Estimates, from a fitted model

Columns: ML-estimated bulk modulus B [GPa]; ML-estimated Debye temperature [K]; ML-estimated volume per atom [Å³/atom]; ML-estimated melting temperature T_m [K]
SmCd3Sb3: 46 190 29 1038
Co3As: 150 354 12.0 1270
Mo2O7Pr2: 150 464 12.9 1904
TeCo2: 74 246 15.8 1246
S7V2Zr: 33 275 20 1257
Dy0.01Hf0.99 [Im-3m, No. 229]: 100 209 23 2398
Nd0.59Ho0.41: 37 164 33 1312
PdAl2O4: 200 651 10.0 1878
NaCaO2: 77 535 13.2 1664
BaTl3Bi3Te7: 32 154 35 980
K3P2Br9: 13 146 33 706
ScCr2: 130 419 15.5 1735
SbCl3O: 13 172 25 401
Ca2SeO5: 70 411 14.0 1508
Mo3In7: 100 273 21 1302
VS0.8Se0.2 [Cmcm, No. 63]: 110 425 14.9 2088
ScNi3C: 170 345 11.4 1552
CaReH9 [P63/mmc, No. 194]: 29 374 9.1 667
cerium monocarbide (CeC): 90 286 18.9 2133
Ni2Mo3C0.5N0.5: 340 497 12.1 1771
CrAsS: 60 346 17.4 1245
Sr2MgTe3: 38 211 33 1635
Ba4La7Cu2O18: 110 352 15.6 1983
PdBr: 32 158 23 759
HgO0.5Te0.5: 55 123 23 834
MgIn3: 41 161 24 601
H2O0.5S0.5: 12 294 11.2 314
DyIrGe: 150 296 18.5 2115
Fe0.98Mg1.02SiO4: 140 627 10.4 1689
MnAlFeNi: 140 427 12.2 1551
Ca0.98Mg0.02CoO2: 110 434 12.4 1841
H5O7: 11 304 9.5 231